Estimates from a network trained on simulations for real and hypothetical materials

According to ML-HSE06+SOC, InAs/In0.125Ga0.875Sb on GaAs0.125Sb0.875(001) (remark: this method failed a lab check) has a CBO (In₀.₁₂₅Ga₀.₈₇₅Sb − InAs) of 0.86 eV.

At the ML-r2SCAN+rVV10 level, ZnWO₄ (010) (wolframite structure) with a CuAu (101) overlayer (remark: this method failed a lab check) shows a work of interfacial separation per unit area of 0.71 J m-2.